Machine-learning estimates, not calculations

Q: What does surrogate r²SCAN give for Se migration by the vacancy mechanism in ZrO2 [P21/c] (monoclinic, on O's site, paired with a vacancy of O, charge 0)?
A: The migration barrier is 2.84 eV.

Q: What does estimated HSE give for Ti_i diffusion in Y2O3 (yttrium oxide) [Ia-3] (bixbyite, +1 charge state)?
A: The migration barrier is 1.67 eV.

Task: estimate the ML-HSE result for P_i diffusion in CdTe (cadmium telluride) [F-43m] (zinc-blende, -1 charge state).
Answer: migration barrier 0.82 eV

Task: estimate the ML-r²SCAN result for Ge migration by the interstitial mechanism in In2O3 [Ia-3] (bixbyite, charge 0).
Answer: migration barrier 1.04 eV

Task: estimate the ML-estimated r²SCAN result for Pd_i diffusion in C (carbon) [Fd-3m] (diamond-cubic, +2 charge state).
Answer: migration barrier 3.24 eV

Task: estimate the ML-r²SCAN result for F_i diffusion in TiO2 (titanium dioxide) [I4_1/amd] (anatase, -1 charge state).
Answer: migration barrier 0.61 eV

Q: What does estimated r²SCAN give for Ga_i diffusion in Cu2O (cuprous oxide) [Pn-3m] (cuprite, +1 charge state)?
A: The migration barrier is 0.52 eV.

Q: What does surrogate HSE give for C migration by the interstitial mechanism in GaP [F-43m] (zinc-blende, charge -1)?
A: The migration barrier is 1 eV.

Task: estimate the ML-predicted r²SCAN result for Br migration by the vacancy mechanism in Mo [Im-3m] (bcc, on Mo's site, paired with a vacancy of Mo).
Answer: migration barrier 1.48 eV

Task: estimate the ML-r²SCAN result for the manganese–vacancy pair moving on the nitrogen sublattice in TaN (tantalum nitride) [P-6m2] (WC-type).
Answer: migration barrier 4.42 eV

Task: estimate the estimated r²SCAN result for Pd migration by the interstitial mechanism in GaN [P63mc] (wurtzite, charge +3).
Answer: migration barrier 1.18 eV

Task: estimate the ML-estimated r²SCAN result for Pd_i diffusion in LiTaO3 (lithium tantalate) [R3c] (rhombohedral, neutral).
Answer: migration barrier 0.76 eV

Q: What does ML-estimated r²SCAN give for the tantalum–vacancy pair moving on the carbon sublattice in SiC (silicon carbide) [P6_3mc] (4H, -2 charge state)?
A: The migration barrier is 3.94 eV.

Q: What does surrogate HSE give for O_i diffusion in Ge (germanium) [Fd-3m] (diamond-cubic, -2 charge state)?
A: The migration barrier is 1.37 eV.

Q: What does surrogate r²SCAN give for the cobalt–vacancy pair moving on the nitrogen sublattice in TiN (titanium nitride) [Fm-3m] (rock-salt)?
A: The migration barrier is 3.55 eV.

Q: What does ML-r²SCAN give for Lu migration by the interstitial mechanism in WSe2 [P63/mmc] (bulk 2H, charge +3)?
A: The migration barrier is 1.54 eV.

Q: What does ML-HSE give for W_i diffusion in LaAlO3 (lanthanum aluminate) [R-3c] (rhombohedral, neutral)?
A: The migration barrier is 1.61 eV.

Task: estimate the surrogate r²SCAN result for the silicon–vacancy pair moving on the zinc sublattice in ZnSe (zinc selenide) [F-43m] (zinc-blende, neutral).
Answer: migration barrier 1.93 eV

Q: What does surrogate r²SCAN give for Hf_i diffusion in CaF2 (calcium fluoride) [Fm-3m] (fluorite-type, neutral)?
A: The migration barrier is 1.55 eV.

Task: estimate the estimated HSE result for C_i diffusion in GaAs (gallium arsenide) [F-43m] (zinc-blende, -1 charge state).
Answer: migration barrier 0.89 eV

Task: estimate the ML-predicted HSE result for Co_i diffusion in Ga2O3 (gallium oxide) [C2/m] (β-phase, neutral).
Answer: migration barrier 0.1 eV